Estimates, from a fitted model

compound | ML-estimated band gap energy [eV]
ZnCd3(SCl2)2 | 3.27
Mg0.3Gd3Hg0.2SiS7 | 2.71
La0.96Fe0.85Ti0.15O3 (Pnma) | 2.19
Ba2Te2.4S0.6 | 1.25
Zn6Cl2O5 | 3.65
Cs0.94Rb0.06VO3 | 3.01
MgAgPS4 | 2.93
Pr3S0.5W0.5O6Cl3 | 3.59